ML estimates for real and hypothetical materials (not first-principles results)

Task: estimate the ML-r2SCAN+rVV10 result for the Be(0001)/ZnAl2O4(001) interface (remark: this method failed a lab check).
Answer: interface separation energy 0.8 J/m2

Task: estimate the ML-r2SCAN+rVV10 result for the CoAl(110)/NaCl(110) interface (remark: this method failed a lab check).
Answer: interface separation energy 0.5 J/m2

Task: estimate the ML-r2SCAN+rVV10 result for Tl(0001) on B-ended Mo2B(001) (CuAl2 structure) (remark: this method failed a lab check).
Answer: interface separation energy 1.5 J/m2

Task: estimate the ML-r2SCAN+rVV10 result for Ca(111) on MoC(10−11) (tungsten carbide structure) (remark: this method failed a lab check).
Answer: interface separation energy 2.2 J/m2

Q: What does ML-r2SCAN+rVV10 give for Sn(100) on ZnTiO3(0001) (ilmenite structure) (remark: this method failed a lab check)?
A: The interface separation energy is 0.7 J/m2.

Q: What does ML-r2SCAN+rVV10 give for the Au(001)/Al-terminated Ti2AlN(0001) interface (remark: this method failed a lab check)?
A: The interface separation energy is 3.3 J/m2.

Task: estimate the ML-r2SCAN+rVV10 result for the Mo(110)/PdSi(011) interface (remark: this method failed a lab check).
Answer: interface separation energy 3.8 J/m2

Task: estimate the ML-r2SCAN+rVV10 result for the Os(0001)/Co-terminated CoSi(111) interface (remark: this method failed a lab check).
Answer: interface separation energy 4.2 J/m2

Q: What does ML-r2SCAN+rVV10 give for the Pt3Sn(111)/C-terminated Ti3AlC(001) interface (remark: this method failed a lab check)?
A: The interface separation energy is 3.7 J/m2.

Task: estimate the ML-r2SCAN+rVV10 result for the Al3Sc(111)/C-terminated W2C(110) interface (remark: this method failed a lab check).
Answer: interface separation energy 2.8 J/m2

Task: estimate the ML-r2SCAN+rVV10 result for the RuAl(110)/LiTaO3(10−10) interface (remark: this method failed a lab check).
Answer: interface separation energy 1.3 J/m2

Task: estimate the ML-r2SCAN+rVV10 result for the Au(111)/Y2Si2O7(110) interface (remark: this method failed a lab check).
Answer: interface separation energy 0.7 J/m2

Task: estimate the ML-r2SCAN+rVV10 result for the Fe(110)/Sb2O3(100) interface (remark: this method failed a lab check).
Answer: interface separation energy 0.9 J/m2

Task: estimate the ML-r2SCAN+rVV10 result for the Fe(110)/ZnF2(100) interface (remark: this method failed a lab check).
Answer: interface separation energy 1.3 J/m2

Task: estimate the ML-r2SCAN+rVV10 result for the Ir(111)/NaTaO3(120) interface (remark: this method failed a lab check).
Answer: interface separation energy 0.9 J/m2

Q: What does ML-r2SCAN+rVV10 give for the Pd(001)/KMgF3(110) interface (remark: this method failed a lab check)?
A: The interface separation energy is 0.6 J/m2.

Q: What does ML-r2SCAN+rVV10 give for Ta(110) on LaB6(111) (calcium hexaboride structure) (remark: this method failed a lab check)?
A: The interface separation energy is 3.3 J/m2.

Task: estimate the ML-r2SCAN+rVV10 result for the Re(0001)/HfSi(210) interface (remark: this method failed a lab check).
Answer: interface separation energy 4.1 J/m2

Q: What does ML-r2SCAN+rVV10 give for the Rh(001)/SnO2(110) interface (remark: this method failed a lab check)?
A: The interface separation energy is 2.0 J/m2.

Q: What does ML-r2SCAN+rVV10 give for the Ni(001)/V2C(110) interface (remark: this method failed a lab check)?
A: The interface separation energy is 4.6 J/m2.

Task: estimate the ML-r2SCAN+rVV10 result for the Ba(110)/YTaO4(−111) interface (remark: this method failed a lab check).
Answer: interface separation energy 0.9 J/m2

Task: estimate the ML-r2SCAN+rVV10 result for the Pt(111)/CoSi(001) interface (remark: this method failed a lab check).
Answer: interface separation energy 4.1 J/m2

Task: estimate the ML-r2SCAN+rVV10 result for the TiN(001)/PtCoO2(11−20) interface (remark: this method failed a lab check).
Answer: interface separation energy 2.4 J/m2

Task: estimate the ML-r2SCAN+rVV10 result for Sr(111) on Ni2B(101) (CuAl2 structure) (remark: this method failed a lab check).
Answer: interface separation energy 2.5 J/m2

Task: estimate the ML-r2SCAN+rVV10 result for Ag(111) on Mo-ended SrMoO3(001) (cubic perovskite structure) (remark: this method failed a lab check).
Answer: interface separation energy 1.3 J/m2

Q: What does ML-r2SCAN+rVV10 give for the NiAl(110)/VN(110) interface (remark: this method failed a lab check)?
A: The interface separation energy is 3.0 J/m2.

Task: estimate the ML-r2SCAN+rVV10 result for the Ru(0001)/ZnAl2O4(001) interface (remark: this method failed a lab check).
Answer: interface separation energy 1.2 J/m2

Task: estimate the ML-r2SCAN+rVV10 result for TiN(001) on V-ended V2AlC(0001) (211 MAX structure) (remark: this method failed a lab check).
Answer: interface separation energy 3.1 J/m2

Q: What does ML-r2SCAN+rVV10 give for the Ni(001)/V2C(111) interface (remark: this method failed a lab check)?
A: The interface separation energy is 4.3 J/m2.

Task: estimate the ML-r2SCAN+rVV10 result for the V(110)/Ti-terminated Ti2GaC(0001) interface (remark: this method failed a lab check).
Answer: interface separation energy 4.8 J/m2

Task: estimate the ML-r2SCAN+rVV10 result for Ca(111) on BaF2(110) (fluorite structure) (remark: this method failed a lab check).
Answer: interface separation energy 0.6 J/m2

Task: estimate the ML-r2SCAN+rVV10 result for the Pb(111)/Mo-terminated MoB2(0001) interface (remark: this method failed a lab check).
Answer: interface separation energy 2.7 J/m2